Crystal	Symmetry	Case	Method	Remark	Result
O12W3Yb2	C2/c	-	ML-HSE06	-	predicted bandgap energy 4.46 eV
B2HfNa2O6	R-3	C on the O site (C(O))	ML-HSE06	further charges may be stable	transition level ε(0/-) measured from the VBM 3.35 eV
β-Al1.5In0.5O3/β-Al0.75Ga1.25O3 heterojunction (substrate: β-Al0.75Ga1.25O3(001))	-	-	an ML model of a dielectric-dependent hybrid with spin–orbit coupling	this method failed a lab check	valence band lineup (β-Al1.5In0.5O3 measured from β-Al0.75Ga1.25O3) -0.11 eV
Ca3O16Ta4	P-4	-	ML-r2SCAN+U	-	formation energy from the elements -2.82 eV/atom
cubic double perovskite GaO6Sr2Ta(3 1 1)	-	-	ML-r²SCAN	-	specific surface energy 1.46 J/m^2
CuGaS2(101) with a cubic ZrO2(111) overlayer	-	-	ML-r2SCAN+rVV10 with HSE06 band edges	-	valence band lineup (ZrO2 measured from CuGaS2) -2.68 eV
AlO4SiTl	Pnma	-	ML-r²SCAN	-	electron effective mass m* 0.74 m_e
amorphous Si24Ga22Se50Ag4	-	-	ML-r²SCAN	a learned potential made the glass	low-frequency dielectric constant 11.7
ordered MgSe0.2S0.8	I4/mmm	for T = 300 K	ML-r²SCAN	-	lattice thermal conductivity κ_pure of isotopically pure material 7.7 W/m·K
amorphous Al70Pd30 oxynitride with 50% N	-	-	ML-r²SCAN	a learned potential made the glass	low-frequency dielectric constant 13.1
ErHf2In2Ir6Si2	R3m	-	ML-r²SCAN	4f levels left out	predicted bandgap energy 0.00 eV
GdTa5Nb5Si3C5	C2/m	-	ML-PBEsol	-	incompressibility 220 GPa
PbGa/a-HfO2 stack	-	-	ML-r²SCAN	a learned potential made the glass	unrelaxed work of adhesion 0.39 J/m^2
CaF28K4Mg7Na8	I4/mmm	-	ML-r²SCAN	-	formation energy from the elements -3.46 eV/atom
β-Al1.5In0.5O3/β-Al1.25In0.25Ga0.5O3 on β-Ga2O3(010)	-	-	an ML model of a dielectric-dependent hybrid with spin–orbit coupling	this method failed a lab check	valence band lineup (β-Al1.5In0.5O3 measured from β-Al1.25In0.25Ga0.5O3) -0.10 eV
AgGaSSe	Cc	neutral Ag-site vacancy (V(Ag)), at the Ag-rich extreme	ML-r2SCAN+rVV10	-	E_form 0.70 eV
MgZnF4	Cmmm	-	ML-r²SCAN	-	r2SCAN electronic dielectric constant 2.14
FKO4SSr	P2_13	-	ML-HSEsol	-	predicted bandgap energy 7.51 eV
Cl8NNp5	C2/m	-	ML-r²SCAN	-	incompressibility 32.4 GPa
P63/mmc Ti2AlN(0001) on I-4 Cu2ZnSnS4(100)	-	-	ML-r2SCAN+rVV10 with HSE06 band edges	this method failed a lab check	n-type barrier height 0.57 eV
Co17Si9Ge9Pt17	P1	-	ML-r²SCAN	-	incompressibility 192 GPa
P-3m1 Ag2F(01-11) on P-3m1 MgI2(0001)	-	-	ML-r2SCAN+rVV10	this method failed a lab check	interface separation energy 0.39 J/m^2
P2Ra3Se8	P-3m1	-	ML-r2SCAN+rVV10	-	hole effective mass 0.70 m_e
amorphous Ti20.6Si16.2O42.3N20.9	-	-	ML-r²SCAN	a learned potential made the glass	energy of formation -2.26 eV/atom
TiC/InGaAs2(001) Schottky contact	-	-	ML-r²SCAN	-	interfacial energy 0.78 J/m^2
NiScW2	P4/mmm	-	ML-r²SCAN	-	formation energy from the elements -0.03 eV/atom
amorphous Ca30Y8.5Si6.3O55.3	-	-	ML-r2SCAN+rVV10	a learned potential made the glass	formation energy E_f -3.30 eV/atom
amorphous Si23.4Mg17.6O48.4N10.6	-	-	an ML model of a learned potential	-	volumetric mass density 2.68 g cm⁻³
In0.3125Al0.0625Ga0.625As/In0.9375Al0.0625As0.3125P0.6875 heterojunction (substrate: InP(110))	-	-	ML-HSE06 with spin–orbit coupling	this method failed a lab check	conduction band lineup (In0.9375Al0.0625As0.3125P0.6875 measured from In0.3125Al0.0625Ga0.625As) 0.22 eV
Sr2ZnN2(110)/Sr2Sn(001) junction	-	-	ML-r2SCAN+rVV10	this method failed a lab check	interface separation energy 0.95 J/m^2
amorphous silver-germanium-sulfur (38 at.% Ag, 38 at.% Ge and 24 at.% S)	-	-	ML-r2SCAN+rVV10	a learned potential made the glass	formation energy E_f 0.04 eV/atom
amorphous Si56Y33Al11 oxide	-	-	ML-r2SCAN with HSE06's shift	a learned potential made the glass; this method failed a lab check	predicted Tauc gap energy E_T 6.46 eV